Estimated by a model fitted to DFT

Task: estimate the ML-predicted r2SCAN+rVV10 result for Zr3Ge(100) [P42/n] grown on Mo2B(001) [I4/mcm].
Answer: work of separation (WoS) 4.19 J m⁻²